Learned estimates of DFT results for possibly hypothetical materials (not simulated directly)

Y2(CN2)3 [R-3c, rhombohedral] / ML-r2SCAN / ε_elec from r2SCAN: 3.47
Ba2Sr2TiIrO8 [P-1, triclinic] / ML-HSE06, on the structure from r2SCAN+U / ε_inf: 5.65